Estimated by a model fitted to DFT

Q: What does surrogate HSE06 give for the Ta-on-B substitution and a single Al atom replacing B side by side in cubic BN?
A: The reaction energy gain for Al_B(0) + Ta_B(+1) → Al_B–Ta_B(+1) is 0.19 eV.

Task: estimate the surrogate HSE06 result for one Br atom in place of a host O atom and one F atom in an interstitial position side by side in tetragonal GeO2.
Answer: complex binding energy, Br_O(+1) + F_i(0) → Br_O–F_i(+1) 0.49 eV

Q: What does surrogate r2SCAN give for Be on Ti moving with a neighbouring V_Ti in the -6 charge state in TiO2 (rutile)?
A: The activation energy for migration is 1.48 eV.

Q: What does estimated r2SCAN give for C_i [-1] in ZnSe (zinc-blende)?
A: The migration barrier is 0.87 eV.

Q: What does ML-r2SCAN give for migration of interstitial Nb in ZnS (F-43m) (zinc-blende, charge +1)?
A: The long-range migration barrier is 1.06 eV.

Task: estimate the ML-predicted HSE06 result for an extra, interstitial O atom beside Br at an O site in alpha-Al2O3 (R-3c) (remark: shallow levels aren't counted).
Answer: +2/+1 ionization level above the VBM 0.87 eV

Task: estimate the ML-estimated HSE06 result for nitrogen replacing an oxygen atom next to substitutional phosphorus on the oxygen sublattice in hexagonal La2O3 (P-3m1).
Answer: complex binding energy with E_F at mid-gap 1.69 eV

Q: What does ML-predicted HSE06 give for a complex of Sn substituting for Ga and a Li atom at an interstitial site in β-Ga2O3 (remark: shallow levels aren't counted)?
A: The thermodynamic charge transition level (+2/0) from the valence band is 4.13 eV.

Q: What does ML-predicted HSE06 give for interstitial F next to Ta occupying one Zn site in wurtzite ZnO (P63mc)?
A: The energy gain upon Ta_Zn(+3) + F_i(-1) → Ta_Zn–F_i(+2) is 1.58 eV.

Q: What does ML-estimated HSE06 give for a complex of In on the Hf sublattice and N occupying one O site at nearest-neighbour separation in hafnon (HfSiO4)?
A: The energy released by the reaction In_Hf(-1) + N_O(0) → In_Hf–N_O(-1) is 0.17 eV.

Q: What does surrogate HSE06 give for Ga replacing a Zr atom paired with a Cr atom at an interstitial site in Hf0.5Zr0.5O2 in hafnia's polar orthorhombic form, with Hf and Zr in alternate (001) planes (remark: shallow levels aren't counted)?
A: The ε(-1/-2) above the valence band maximum is 4.95 eV.

Q: What does estimated HSE06 give for a nearest-neighbor pair of a Sn atom occupying an In site and Cd on the Ga site in In0.5Ga0.5As, with In and Ga in alternate (001) planes (the real alloy is mostly random)?
A: The association energy for Cd_Ga(-1) + Sn_In(+1) → Cd_Ga–Sn_In(0) is 0.28 eV.

Q: What does ML-predicted HSE06 give for the Cl_i-Li_i complex in diamond cubic Si (Fd-3m)?
A: The pair binding energy for a Fermi level at the conduction band's bottom is 0.68 eV.

Q: What does ML-HSE06 give for Zn on the Be sublattice and the Mg_Be substitutional defect on neighbouring sites in wurtzite BeO (P63mc)?
A: The binding energy (attraction positive) for Mg_Be(0) + Zn_Be(-2) → Mg_Be–Zn_Be(-2) is 0.57 eV.

Task: estimate the surrogate HSE06 result for vanadium in an interstitial position next to substitutional zirconium on the gallium site in GaN (remark: shallow levels aren't counted).
Answer: transition level above valence band (+2/+1) 2.3 eV

Q: What does surrogate HSE06 give for As on O's site next to C on Zr's site in monoclinic ZrO2 (remark: shallow levels aren't counted)?
A: The +3/+1 level relative to the VBM is 2.61 eV.

Q: What does estimated HSE06 give for the V_Si-Li_i complex in zircon-type ZrSiO4?
A: The neutral-state association energy is 6.26 eV.

Q: What does ML-predicted HSE06 give for a complex of N in place of one O atom and an extra, interstitial Fe atom in monoclinic HfO2 (remark: shallow levels aren't counted)?
A: The -1/-3 thermodynamic level (from VBM) is 5.65 eV.

Q: What does estimated r2SCAN give for I_int^-1 in YF3 (Pnma) (orthorhombic)?
A: The rate-limiting migration barrier is 0.96 eV.

Task: estimate the ML-HSE06 result for a complex of a B atom occupying a Ga site and La replacing a Ga atom in zinc-blende GaAs (F-43m).
Answer: defect-pair binding energy for B_Ga(0) + La_Ga(0) → B_Ga–La_Ga(0) 0.28 eV

Task: estimate the ML-HSE06 result for the P_Si-Se_C pair in 4H-SiC (P63mc) (remark: shallow levels aren't counted).
Answer: transition level above valence band (0/-1) 3.13 eV

Q: What does ML-estimated HSE06 give for As on Ga's site next to a vacancy of O in crystalline InGaZnO4, with Ga and Zn ordered in rows (remark: shallow levels aren't counted)?
A: The transition level for +1/0 relative to the VBM is 2.85 eV.

Task: estimate the estimated HSE06 result for the C_Mg substitutional defect adjacent to Ti at a site normally held by Mg in MgO (Fm-3m) (remark: shallow levels aren't counted).
Answer: transition level for -2/-3 relative to the VBM 6.39 eV

Task: estimate the ML-estimated HSE06 result for the nearest-neighbour configuration of a single Fe interstitial and a single P vacancy in zinc-blende GaP.
Answer: binding energy with pair and constituents neutral 1.78 eV